ML estimates for known or invented materials

- Y12Co2Sb3PdS6 [P1, no. 1]: ML-r2SCAN imaginary part of the dielectric constant due to interband transitions at 0.75 eV 26.5
- Mg4PtCo3 [Cmcm]: ML-r2SCAN imaginary part of the dielectric constant due to interband transitions at 0.75 eV 39.5
- Ag2B [Pnnm, no. 58]: ML-r2SCAN imaginary part of the dielectric constant due to interband transitions at 0.75 eV 22.7
- Bi5Ti5Zr7 [C2/m, no. 12]: ML-r2SCAN imaginary part of the dielectric constant due to interband transitions at 0.75 eV 40.6
- La3Sn5B3Pd4 [I-4m2, no. 119]: ML-r2SCAN imaginary part of the dielectric constant due to interband transitions at 0.75 eV 35.4
- Al2PtMg4 [C2/m, no. 12]: ML-r2SCAN imaginary part of the dielectric constant due to interband transitions at 0.75 eV 52
- Ca3Cu3Zn8 [Pmm2]: ML-r2SCAN imaginary part of the dielectric constant due to interband transitions at 0.75 eV 64
- Pd3N2Se2 [Pbcn]: ML-r2SCAN imaginary part of the dielectric constant due to interband transitions at 0.75 eV 21.9
- Ir2AgIn [P4/mmm]: ML-r2SCAN imaginary part of the dielectric constant due to interband transitions at 0.75 eV 38.1
- Hf3Rh3Al2 [P63/mcm]: ML-r2SCAN imaginary part of the dielectric constant due to interband transitions at 0.75 eV 44.6
- Ru3PuB2 [P6/mmm, no. 191]: ML-r2SCAN imaginary part of the dielectric constant due to interband transitions at 0.75 eV 54
- Pd5Mg4Sc [P4/mmm, no. 123]: ML-r2SCAN imaginary part of the dielectric constant due to interband transitions at 0.75 eV 36.5
- LaPdCo2Si2 [P-3m1]: ML-r2SCAN imaginary part of the dielectric constant due to interband transitions at 0.75 eV 39.5
- Co3FeB5 [C2/c]: ML-r2SCAN imaginary part of the dielectric constant due to interband transitions at 0.75 eV 40.3
- Ag8Mg3 [C2/m, no. 12]: ML-r2SCAN imaginary part of the dielectric constant due to interband transitions at 0.75 eV 24.2
- Sn3MgSi [Cm, no. 8]: ML-r2SCAN imaginary part of the dielectric constant due to interband transitions at 0.75 eV 34.0